Machine-learning estimates, not calculations

{"formula": "hexagonal lanthanum(III) oxide", "case": "Cd(i) migration, q=+2", "xc": "ML-estimated r2SCAN", "migration barrier [eV]": 0.68}
{"formula": "cubic gallium antimonide", "case": "Si–Ag defect pair (Si(Sb)–Ag(Ga))", "xc": "ML-estimated HSE06", "remark": "shallow levels aren't counted", "transition level ε(0/-) measured from the VBM [eV]": 0.03}
{"formula": "zinc blende gallium(III) phosphide", "case": "Zr(i) migration, q=+2", "xc": "estimated r2SCAN", "migration barrier [eV]": 1.73}
{"formula": "polar orthorhombic hafnium dioxide", "case": "Se(i) migration, q=+2", "xc": "ML-predicted r2SCAN", "migration barrier [eV]": 1.4}
{"formula": "hafnium orthosilicate", "sg": "I4_1/amd, no. 141", "case": "P–Nb defect pair (P(Hf)–Nb(Hf))", "xc": "surrogate HSE06", "association energy (energy released on pairing) for n-type limit, EF = Ec [eV]": -0.58}
{"formula": "AlAs", "sg": "F-43m", "case": "La migration by the interstitial mechanism, zinc-blende, charge +3", "xc": "estimated r2SCAN", "migration barrier [eV]": 1.5}
{"formula": "θ-aluminium oxide", "case": "Cu–Co defect pair (Cu(i)–Co(i))", "xc": "ML-predicted HSE06", "association energy (energy released on pairing) for p-type limit, EF = Ev [eV]": -1.73}
{"formula": "h-boron nitride", "sg": "P6_3/mmc, no. 194", "case": "Sn–N defect pair (Sn(B)–N(B))", "xc": "ML-estimated HSE06", "association energy (energy released on pairing) for N(B)^{•} + Sn(B)^{•} ⇌ (N(B)–Sn(B))^{••} [eV]": -0.34}